Estimated by a model fitted to DFT

compound, method, remark, result
P63/mmc Be(0001) on I4/mmm VNi3(001), ML-predicted r2SCAN+rVV10, -, interface separation energy 4.58 J/m2
TaMoN (001)/FeAl3Si2 (100) junction, ML-predicted r2SCAN+rVV10, -, interface separation energy 1.54 J/m2
Pd4Se (100)/LuMg (110) junction, ML-predicted r2SCAN+rVV10, -, interface separation energy 4.45 J/m2
I4/mmm Ba2ZnN2(110) on P63/mmc MgMoN2(10-10), ML-predicted r2SCAN+rVV10, -, interface separation energy 1.64 J/m2
Fe3O4 (111)/TaS2 (0001) junction, ML-predicted r2SCAN+rVV10, -, interface separation energy 1.7 J/m2
Sb (01-15)/CoGa3 (111) junction, ML-predicted r2SCAN+rVV10, -, interface separation energy 1.22 J/m2
TaN (10-11) (P-6m2)/NaLuS2 (0001) junction, ML-predicted r2SCAN+rVV10, this method failed a lab check: work of separation, interface separation energy 0.65 J/m2
bcc W (110)/Hf (0001) junction, ML-predicted r2SCAN+rVV10, -, interface separation energy 5.06 J/m2
Ga2Se3 (010)/KH (110) junction, ML-predicted r2SCAN+rVV10, -, interface separation energy 1.18 J/m2
P4/nmm TaMoN(001) on Pnma Ir3Si4(100), ML-predicted r2SCAN+rVV10, -, interface separation energy 2.07 J/m2
BaAg5 (10-10)/Nb3B4 (001) junction, ML-predicted r2SCAN+rVV10, -, interface separation energy 2.66 J/m2
ZrN (100)/Tc (10-10) junction, ML-predicted r2SCAN+rVV10, -, interface separation energy 3.19 J/m2
Be (10-11)/GaAs (111)A junction, ML-predicted r2SCAN+rVV10, this method failed a lab check: work of separation, interface separation energy 1.23 J/m2
Pnma HfSi(210) on Pnma Ni2Ge(100), ML-predicted r2SCAN+rVV10, -, interface separation energy 2.89 J/m2
I4/mmm VNi3(112) on Pm-3n Nb3Pt(110), ML-predicted r2SCAN+rVV10, -, interface separation energy 4.56 J/m2
I4/mcm Mo2B(001) on P63mc MgTe(11-20), ML-predicted r2SCAN+rVV10, this method failed a lab check: work of separation, interface separation energy 1.71 J/m2
F-43m YNiSb(110) on Pmn21 Ag3PS4(100), ML-predicted r2SCAN+rVV10, -, interface separation energy 1.96 J/m2
Fe4N (111)/MnPt (110) junction, ML-predicted r2SCAN+rVV10, -, interface separation energy 3.86 J/m2
Ti3Se4 (10-10)/Ta3Al2C (110) junction, ML-predicted r2SCAN+rVV10, -, interface separation energy 2.21 J/m2
Pt (110)/LaLuO3 (001) junction, ML-predicted r2SCAN+rVV10, this method failed a lab check: work of separation, interface separation energy 2.03 J/m2
TiC (100)/Ti8C5 (0001) junction, ML-predicted r2SCAN+rVV10, -, interface separation energy 4.23 J/m2
YMg (111)/PdSb2 (100) junction, ML-predicted r2SCAN+rVV10, -, interface separation energy 2.76 J/m2
CuAu (101)/LiCl (110) interface, ML-predicted r2SCAN+rVV10, this method failed a lab check: a work of adhesion's change between two substrates, work of interfacial separation per unit area 0.49 J/m2
IrAs3 (110)/ErNiSb (110) junction, ML-predicted r2SCAN+rVV10, -, interface separation energy 2.34 J/m2
fcc Co (111)/MoSi2 (001) junction, ML-predicted r2SCAN+rVV10, -, interface separation energy 4.02 J/m2
P21/m Bi2In4S9(100) on Fm-3m LiCl(100), ML-predicted r2SCAN+rVV10, -, interface separation energy 0.21 J/m2
Fm-3m YSe(100) on R-3m AgScO2(01-12), ML-predicted r2SCAN+rVV10, this method failed a lab check: work of separation, interface separation energy 1.36 J/m2
YB4 (100)/Rb2PtCl6 (111) junction, ML-predicted r2SCAN+rVV10, this method failed a lab check: work of separation, interface separation energy 1.09 J/m2
In(101) on B-ended ScB2(11−21) (aluminium diboride structure), ML-predicted r2SCAN+rVV10, "this method has passed no lab check, and failed one on pairs that react", work of interfacial separation per unit area 1.89 J/m2
TaB2 (10-12)/ZnGeN2 (100) junction, ML-predicted r2SCAN+rVV10, this method failed a lab check: work of separation, interface separation energy 2.51 J/m2
CoAl (110)/TaB (101) interface, ML-predicted r2SCAN+rVV10, "this method has passed no lab check, and failed one on pairs that react", work of interfacial separation per unit area 3.86 J/m2
ThP (100)/TmTl (100) junction, ML-predicted r2SCAN+rVV10, -, interface separation energy 1.93 J/m2